Estimates only: a machine-learned model predicted what each named method would give, and no value below is a calculation or measurement. Some random noise has been added.

The ML-r2SCAN prediction for the bulk-to-interface transfer energy (dopant energy at the best interface site minus that in the semiconductor) of B on the Si sublattice at the boundary between Si(111) and a film of Al (fcc) (remark: an idealized interface) is about -0.3 eV.
When a substitutional Mg atom at the interface between BeAu and Si(111) (remark: an idealized interface) is treated with ML-r2SCAN, the segregation energy (minimum dopant energy over interface sites minus its energy within the semiconductor) is about -2.2 eV.
ML-r2SCAN interfacial segregation energy (energy at the preferred interface site, taking the semiconductor interior as zero) for a single Au interstitial at the interface that Ge(110) forms with V (remark: an idealized interface): -2.2 eV.
If ML-r2SCAN is used for an interstitial Ru atom at the interface of Si(001) with an overlayer of Ni3Sb (remark: an idealized interface), the resulting segregation energy per dopant atom is -2.18 eV.
Applied to a substitutional B atom at the Ge(111) face beneath a layer of PdSi (remark: an idealized interface), ML-r2SCAN gives the interface segregation energy (lowest-energy interface site minus semiconductor bulk site) as about -0.92 eV.
